Estimates from a network trained on simulations for possibly hypothetical materials (not simulated directly):

ML-r2SCAN+rVV10 run on CdIn₂S₄ bilayer (remark: this method failed a lab check) finished: interlayer separation energy = 0.435 J/m^2
ML-r2SCAN+rVV10 run on TaNi₂Te₃ bilayer (remark: this method failed a lab check) finished: interlayer separation energy = 0.354 J/m^2
ML-r2SCAN+rVV10 run on CuGeP₂Se₆ bilayer (remark: this method failed a lab check) finished: interlayer separation energy = 0.277 J/m^2
ML-r2SCAN+rVV10 run on MgSO₃ bilayer (remark: this method failed a lab check) finished: interlayer separation energy = 0.313 J/m^2
ML-r2SCAN+rVV10 run on bilayer PdSe (remark: this method failed a lab check) finished: interlayer separation energy = 0.573 J/m^2
ML-r2SCAN+rVV10 run on PtI₂ bilayer (remark: this method failed a lab check) finished: interlayer separation energy = 0.313 J/m^2
ML-r2SCAN+rVV10 run on InP bilayer (remark: this method failed a lab check) finished: interlayer separation energy = 0.322 J/m^2
ML-r2SCAN+rVV10 run on Mg₂Al₂S₅ bilayer (remark: this method failed a lab check) finished: interlayer separation energy = 0.246 J/m^2
ML-r2SCAN+rVV10 run on bilayer NaW2O2Br6 (remark: this method failed a lab check) finished: interlayer separation energy = 0.242 J/m^2
ML-r2SCAN+rVV10 run on bilayer Pt2GaSe3 (remark: this method failed a lab check) finished: interlayer separation energy = 0.501 J/m^2
ML-r2SCAN+rVV10 run on bilayer AsTe2 (remark: this method failed a lab check) finished: interlayer separation energy = 0.365 J/m^2
ML-r2SCAN+rVV10 run on MnSnF₄ bilayer (remark: this method failed a lab check) finished: interlayer separation energy = 0.363 J/m^2
ML-r2SCAN+rVV10 run on InOCl bilayer (remark: this method failed a lab check) finished: interlayer separation energy = 0.211 J/m^2
ML-r2SCAN+rVV10 run on bilayer VSe2Cl2 (remark: this method failed a lab check) finished: interlayer separation energy = 0.232 J/m^2
ML-r2SCAN+rVV10 run on SiP bilayer (remark: this method failed a lab check) finished: interlayer separation energy = 0.255 J/m^2
ML-r2SCAN+rVV10 run on K₂Sn(OH)₆ bilayer (remark: this method failed a lab check) finished: interlayer separation energy = 0.424 J/m^2
ML-r2SCAN+rVV10 run on NaTaCl₆ bilayer (remark: this method failed a lab check) finished: interlayer separation energy = 0.217 J/m^2
ML-r2SCAN+rVV10 run on HfTe₂ bilayer (remark: this method failed a lab check) finished: interlayer separation energy = 0.310 J/m^2
ML-r2SCAN+rVV10 run on TaI₃ bilayer (remark: this method failed a lab check) finished: interlayer separation energy = 0.232 J/m^2
ML-r2SCAN+rVV10 run on Ti₂AsSe₂ bilayer (remark: this method failed a lab check) finished: interlayer separation energy = 0.373 J/m^2
ML-r2SCAN+rVV10 run on LiBiO₂ bilayer (remark: this method failed a lab check) finished: interlayer separation energy = 0.352 J/m^2
ML-r2SCAN+rVV10 run on TaIrTe₄ bilayer (remark: this method failed a lab check) finished: interlayer separation energy = 0.353 J/m^2
ML-r2SCAN+rVV10 run on Ta₂Te₃ bilayer (remark: this method failed a lab check) finished: interlayer separation energy = 0.352 J/m^2
ML-r2SCAN+rVV10 run on FeGa₂S₄ bilayer (remark: this method failed a lab check) finished: interlayer separation energy = 0.263 J/m^2